Surrogate-model predictions

Pnma SrRuO3(100) on Pm-3m NdCd(100) was studied in surrogate r2SCAN+rVV10, where its ideal work of separation (W_sep) equals 3.7 J m⁻².